Machine-learning estimates, not calculations

## Cmcm YGe3(010) on P63/mmc Ru(0001)
ML-predicted r2SCAN+rVV10 results
work of separation: 4.1 J/m²